Machine-learning estimates, not calculations

diamond cubic Si in Fd-3m, Se on Si's site next to interstitial Li
functional: estimated DFT-HSE06
binding energy (positive if they attract) (Se_Si(0) + Li_i(+1) + e⁻ → Se_Si–Li_i(0)): 0.54 eV

alpha-aluminium oxide, In_Al–S_O
functional: ML-DFT-HSE06
binding energy (positive if they attract) (Fermi level at the conduction band's bottom): 0.81 eV

wurtzite aluminum nitride in P6₃mc, hexagonal, Mn_Al–Ti_Al
functional: ML-predicted DFT-HSE06
binding energy (positive if they attract) (Mn_Al(0) + Ti_Al(+1) → Mn_Al–Ti_Al(+1)): 0.17 eV

diamond (carbon), substitutional silicon next to a vanadium interstitial defect
functional: estimated DFT-HSE06
binding energy (positive if they attract) (Si_C(0) + vanadium_i(+1) → Si_C–vanadium_i(+1)): 0.47 eV

molybdenite (molybdenum(IV) sulfide) in P6₃/mmc, hexagonal, Lu_Mo–Hᵢ
functional: ML-predicted DFT-HSE06
binding energy (positive if they attract) (Lu_Mo(-1) + H_i(+1) → Lu_Mo–H_i(0)): 0.72 eV

monoclinic zirconium oxide in P2₁/c, monoclinic, Cl_O–Te_O
functional: surrogate DFT-HSE06
binding energy (positive if they attract) (Cl_O(-1) + Te_O(0) → Cl_O–Te_O(-1)): 0.89 eV

4H-silicon carbide, Cᵢ–Naᵢ
functional: estimated DFT-HSE06
binding energy (positive if they attract) (between neutral defects): 1.99 eV

2H-tungsten diselenide, F_Se–F_Se
functional: ML-estimated DFT-HSE06
binding energy (positive if they attract) (F_Se(0) + F_Se(0) → F_Se–F_Se(0)): 0.97 eV

zinc blende aluminum arsenide in F4̄3m, cubic, Ga_Al–Ga_Al
functional: ML-predicted DFT-HSE06
binding energy (positive if they attract) (Ga_Al(0) + Ga_Al(0) → Ga_Al–Ga_Al(0)): 0.01 eV

rutile germanium oxide, F_O–Mg_Ge
functional: ML-DFT-HSE06
binding energy (positive if they attract) (F_O(+1) + Mg_Ge(-2) → F_O–Mg_Ge(-1)): 1.43 eV

hexagonal boron nitride, Li_B–Si_N
functional: ML-predicted DFT-HSE06
binding energy (positive if they attract) (Li_B(-2) + Si_N(+1) → Li_B–Si_N(-1)): 3.48 eV

m-hafnium dioxide, Mnᵢ–Nᵢ
functional: estimated DFT-HSE06
binding energy (positive if they attract) (Mn_i(0) + N_i(-1) → Mn_i–N_i(-1)): 1.28 eV

zircon-type hafnium orthosilicate, Cu_Si–F_O
functional: surrogate DFT-HSE06
binding energy (positive if they attract) (Cu_Si(-1) + F_O(+1) → Cu_Si–F_O(0)): 1.57 eV

rhombohedral lanthanum aluminum oxide, Ca_Al–Cd_Al
functional: estimated DFT-HSE06
binding energy (positive if they attract) (Ca_Al(+1) + Cd_Al(0) → Ca_Al–Cd_Al(+1)): 0.38 eV

α-quartz silicon dioxide, S_O–Nᵢ
functional: ML-predicted DFT-HSE06
binding energy (positive if they attract) (S_O(0) + N_i(-1) → S_O–N_i(-1)): 0.39 eV

orthorhombic disilicon dinitride oxide in Cmc2₁, orthorhombic, N_O–Sc_Si
functional: ML-DFT-HSE06
binding energy (positive if they attract) (N_O(+1) + Sc_Si(+1) + h⁺ → N_O–Sc_Si(+3)): 2.39 eV

beta-silicon nitride in P6₃/m, hexagonal, C_Si–C_Si
functional: estimated DFT-HSE06
binding energy (positive if they attract) (C_Si(-2) + C_Si(-2) → C_Si–C_Si(-4)): 0.35 eV

monoclinic IGZO in P2/m, monoclinic, Be_Ga–Mg_Zn, an ordered alloy
functional: ML-DFT-HSE06
binding energy (positive if they attract) (Be_Ga(+1) + Mg_Zn(0) → Be_Ga–Mg_Zn(+1)): 0.04 eV

zinc blende gallium antimonide in F4̄3m, cubic, Mg_Ga–Hᵢ
functional: surrogate DFT-HSE06
binding energy (positive if they attract) (Mg_Ga(-1) + H_i(+1) → Mg_Ga–H_i(0)): 0.5 eV

zinc blende ZnS, O_S–Si_S
functional: ML-predicted DFT-HSE06
binding energy (positive if they attract) (O_S(0) + Si_S(-2) → O_S–Si_S(-2)): 0.24 eV

monoclinic gallia, Ca_Ga–Si_O
functional: ML-DFT-HSE06
binding energy (positive if they attract) (Ca_Ga(-1) + Si_O(+4) → Ca_Ga–Si_O(+3)): 1.83 eV

antiferrodistortive strontium titanium oxide, Mn_Sr–Beᵢ
functional: ML-estimated DFT-HSE06
binding energy (positive if they attract) (Mn_Sr(0) + Be_i(+2) → Mn_Sr–Be_i(+2)): 0.49 eV

bixbyite indium sesquioxide in Ia3̄, cubic, Cl_O–Beᵢ
functional: ML-DFT-HSE06
binding energy (positive if they attract) (Cl_O(+1) + Be_i(+2) → Cl_O–Be_i(+3)): -0.74 eV

2H-tungsten disulphide, F_S–Kᵢ
functional: estimated DFT-HSE06
binding energy (positive if they attract) (between neutral defects): 0.97 eV

germanium-I, Hf_Ge–Cᵢ
functional: estimated DFT-HSE06
binding energy (positive if they attract) (Hf_Ge(0) + C_i(-1) → Hf_Ge–C_i(-1)): 0.65 eV

wurtzite gallium(III) nitride in P6₃mc, hexagonal, Lu_Ga–W_Ga
functional: ML-estimated DFT-HSE06
binding energy (positive if they attract) (Fermi level at the valence band's top): 0.1 eV

monoclinic HZO in Pc, monoclinic, Sr_Hf–Zn_Zr, an ordered alloy
functional: ML-estimated DFT-HSE06
binding energy (positive if they attract) (Sr_Hf(0) + Zn_Zr(-2) → Sr_Hf–Zn_Zr(-2)): 1.17 eV

hexagonal lanthanum(III) oxide in P3̄m1, trigonal, Liᵢ–Niᵢ
functional: ML-estimated DFT-HSE06
binding energy (positive if they attract) (Li_i(+1) + Ni_i(0) → Li_i–Ni_i(+1)): 0.2 eV

zinc blende SiGe, P_Si–Feᵢ, an ordered alloy
functional: ML-DFT-HSE06
binding energy (positive if they attract) (P_Si(+1) + Fe_i(0) → P_Si–Fe_i(+1)): 0.03 eV

cuprite dicopper oxide, Zr_Cu–Crᵢ
functional: surrogate DFT-HSE06
binding energy (positive if they attract) (Zr_Cu(0) + Cr_i(0) → Zr_Cu–Cr_i(0)): 0.93 eV

B4 zinc(II) oxide, Sb_Zn–Si_Zn
functional: ML-DFT-HSE06
binding energy (positive if they attract) (between neutral defects): -0.1 eV

anatase titania, B_Ti–Oᵢ
functional: estimated DFT-HSE06
binding energy (positive if they attract) (B_Ti(-1) + O_i(+1) → B_Ti–O_i(0)): 1.08 eV